Surrogate-model predictions (not simulated directly):

According to an ML model of a learned potential, amorphous Ta<sub>14.5</sub>Sc<sub>11.3</sub>Mg<sub>10.5</sub>O<sub>63.7</sub> has a dens. of 5.63 g/cm³.
According to an ML model of a learned potential, amorphous GeAsTeS (atomic ratio Ge:As:Te:S = 11:23:10:56) has a dens. of 3.17 g/cm³.
According to an ML model of a learned potential, amorphous Ga<sub>27.5</sub>Y<sub>16.1</sub>O<sub>38.3</sub>N<sub>18</sub> has a dens. of 4.74 g/cm³.
At the ML model of a learned potential level, amorphous AlSbTe (atomic ratio Al:Sb:Te = 9:10:81) shows a dens. of 5.68 g/cm³.
According to an ML model of a learned potential, amorphous Al<sub>15.3</sub>Si<sub>13.1</sub>La<sub>9</sub>O<sub>62.6</sub> has a dens. of 3.62 g/cm³.
According to an ML model of a learned potential, amorphous P<sub>26.1</sub>Mg<sub>10.2</sub>O<sub>40.1</sub>N<sub>23.6</sub> has a dens. of 2.91 g/cm³.
At the ML model of a learned potential level, amorphous SiAsS (atomic ratio Si:As:S = 17:53:30) shows a dens. of 3.15 g/cm³.
At the ML model of a learned potential level, amorphous SiTeSe (atomic ratio Si:Te:Se = 8:81:11) shows a dens. of 5.30 g/cm³.
According to an ML model of a learned potential, amorphous Si<sub>20.6</sub>Sr<sub>14.3</sub>Mg<sub>4.8</sub>O<sub>60.3</sub> has a dens. of 3.30 g/cm³.
According to an ML model of a learned potential, amorphous Si<sub>24.1</sub>Y<sub>11.7</sub>La<sub>1.9</sub>O<sub>49.9</sub>N<sub>12.5</sub> has a dens. of 3.65 g/cm³.
According to an ML model of a learned potential, amorphous Mg<sub>18.8</sub>Ti<sub>10.8</sub>Si<sub>8.4</sub>Y<sub>2</sub>O<sub>60.1</sub> has a dens. of 3.41 g/cm³.
According to an ML model of a learned potential, amorphous La<sub>28.1</sub>Si<sub>7.3</sub>Sc<sub>3.1</sub>O<sub>61.5</sub> has a dens. of 5.46 g/cm³.